Machine-learning estimates, not calculations

According to surrogate r2SCAN+rVV10, PtIn2(110) on top of Cu(111) has an interfacial work of separation of 2.47 J m⁻².
At the surrogate r2SCAN+rVV10 level, monoclinic BiVO4(11-1) on top of Ca2V2O7(001) shows an interfacial work of separation of 0.64 J m⁻².